# Surrogate-model predictions for possibly hypothetical materials (not simulated directly)

We ran ML-r2SCAN + spin-orbit coupling on monoclinic Sr2SnTe2S in C2/m and found that its r2SCAN+SOC band gap is 1.35 eV.